{"compound": "Sr6Ca4Si5H20", "space_group": "C2", "method": "ML-G0W0 with spin-orbit coupling", "estimated band gap [eV]": 2.1}
{"compound": "Ca2Pd3PtS4", "space_group": "P-4m2", "method": "ML-hybrid DFT (HSE06)", "estimated band gap [eV]": 0.0}
{"compound": "Ag3AlTe3", "space_group": "P21/c", "method": "ML-hybrid DFT (HSE06)", "estimated band gap [eV]": 1.4}
{"compound": "C13H11N3O2Ta", "space_group": "P-1", "method": "ML-hybrid DFT (HSE06)", "estimated band gap [eV]": 2.7}
{"compound": "CsSc5Hf2S12", "space_group": "C2/m", "method": "ML-hybrid DFT (HSE06)", "estimated band gap [eV]": 2.5}
{"compound": "ErMnO3", "space_group": "Pnma", "method": "ML-hybrid DFT (HSE06)", "remark": "4f levels left out", "estimated band gap [eV]": 2.0}
{"compound": "Ge2SeS3", "space_group": "P21", "method": "ML-hybrid DFT (HSE06)", "estimated band gap [eV]": 2.8}
{"compound": "CsReH2Br8", "space_group": "C2/m", "method": "ML-hybrid DFT (HSE06)", "estimated band gap [eV]": 0.4}
{"compound": "ZrScP12W", "space_group": "C2/c", "method": "ML-hybrid DFT (HSE06)", "estimated band gap [eV]": 0.0}
{"compound": "La2YMgSiN5", "space_group": "P-1", "method": "ML-hybrid DFT (HSE06)", "estimated band gap [eV]": 2.1}
{"compound": "ScIn2AcO6", "space_group": "P-43m", "method": "ML-hybrid DFT (HSE06)", "estimated band gap [eV]": 4.0}
{"compound": "Na2In2TeS3", "space_group": "C2", "method": "ML-DD-r2SCANH with spin-orbit coupling", "estimated band gap [eV]": 3.2}
{"compound": "In2GaAlP4", "space_group": "I-42m", "method": "ML-hybrid DFT (HSE06)", "estimated band gap [eV]": 2.2}
{"compound": "Th4SeS3O4", "space_group": "Cccm", "method": "ML-hybrid DFT (HSE06)", "estimated band gap [eV]": 2.2}
{"compound": "H24(CO4)(AsO4)6(SO4)", "space_group": "R3", "method": "ML-hybrid DFT (HSE06)", "estimated band gap [eV]": 5.8}
{"compound": "Cu9SnGe6Te13", "space_group": "I-42m", "method": "ML-hybrid DFT (HSE06)", "estimated band gap [eV]": 0.0}
{"compound": "Cs3Bi3PbN2", "space_group": "Pnma", "method": "ML-hybrid DFT (HSE06)", "estimated band gap [eV]": 0.8}
{"compound": "Rb2Sc2USe6", "space_group": "R32", "method": "ML-hybrid DFT (HSE06)", "estimated band gap [eV]": 2.3}
{"compound": "ordered Mg0.5Hg0.5S", "space_group": "Ima2", "method": "ML-hybrid DFT (HSE06)", "estimated band gap [eV]": 2.1}
{"compound": "TiCo2Se6", "space_group": "C2/m", "method": "ML-hybrid DFT (HSE06)", "estimated band gap [eV]": 0.0}
{"compound": "Ba3H8C5I2", "space_group": "Pn-3m", "method": "ML-hybrid DFT (HSE06)", "estimated band gap [eV]": 4.1}
{"compound": "CsK5B12O20Cl2", "space_group": "Pm", "method": "ML-PBE0", "estimated band gap [eV]": 7.5}
{"compound": "Ba8Rh3Pb6Se6", "space_group": "Immm", "method": "ML-hybrid DFT (HSE06)", "estimated band gap [eV]": 0.0}
{"compound": "YScP2", "space_group": "Pna21", "method": "ML-hybrid DFT (HSE06)", "estimated band gap [eV]": 0.2}
{"compound": "Ba2SmInSe5", "space_group": "Pbca", "method": "ML-G0W0 with spin-orbit coupling", "remark": "4f levels left out", "estimated band gap [eV]": 2.7}
{"compound": "Rb6MoP4", "space_group": "P63mc", "method": "ML-hybrid DFT (HSE06)", "estimated band gap [eV]": 1.2}
{"compound": "Ba7SrCu16O32", "space_group": "Aea2", "method": "ML-hybrid DFT (HSE06)", "estimated band gap [eV]": 2.3}
{"compound": "LiTa2AsTe2", "space_group": "P63/mmc", "method": "ML-hybrid DFT (HSE06)", "estimated band gap [eV]": 0.0}
{"compound": "V2Zn3Fe19CoP7O48", "space_group": "P23", "method": "ML-hybrid DFT (HSE06)", "estimated band gap [eV]": 2.2}
{"compound": "ScGa2AlSe6", "space_group": "C2/c", "method": "ML-hybrid DFT (HSE06)", "estimated band gap [eV]": 1.8}
{"compound": "Li4VO4F", "space_group": "Cc", "method": "ML-hybrid DFT (HSE06)", "estimated band gap [eV]": 5.7}
{"compound": "Ba7Ga16Te14Se17", "space_group": "F222", "method": "ML-hybrid DFT (HSE06)", "estimated band gap [eV]": 2.0}